- CuZnAlSe3 (Cm): ML-HSE06 with spin-orbit coupling where it matters, averaged at 300 K, over all directions ⟨mh*⟩ (HSE06) 0.7 m0